Approximate values from a learned model for real and hypothetical materials (not simulated directly):

amorphous Al35Sb28Te25S12 was studied in ML-r2SCAN+rVV10 (remark: a learned potential made the glass), where its ΔE<sub>f</sub> equals -0.38 eV atom⁻¹.
a-SiC<sub>0.122</sub>N<sub>0.098</sub> (mass density 2.227 g cm⁻³) was studied in ML-r2SCAN+rVV10 (remark: a learned potential made the glass), where its ΔE<sub>f</sub> equals 0.18 eV atom⁻¹.
a-B<sub>0.691</sub>N<sub>0.309</sub>:H (45 at.% H, mass density 1.580 g cm⁻³) was studied in ML-r2SCAN+rVV10 (remark: a learned potential made the glass), where its ΔE<sub>f</sub> equals -0.37 eV atom⁻¹.
a-Al<sub>40.9</sub>Si<sub>3.6</sub>O<sub>30</sub>N<sub>25.6</sub> was studied in ML-r2SCAN+rVV10 (remark: a learned potential made the glass), where its ΔE<sub>f</sub> equals -2.28 eV atom⁻¹.